# Learned estimates of DFT results for real and hypothetical materials (not first-principles results)

* LaScO3/PbZr0.75Sn0.25O3 on Ba0.5Sr0.5HfO3(001): an ML model of a dielectric-dependent hybrid with spin–orbit coupling (remark: this method failed a lab check) VBO (LaScO3 relative to PbZr0.75Sn0.25O3) -0.7 eV
* a-Co58Ta4B31P7 (at.%): ML-r2SCAN (remark: a learned potential made the glass; the modulus is about 15% above a fully relaxed glass's) E-modulus 211 GPa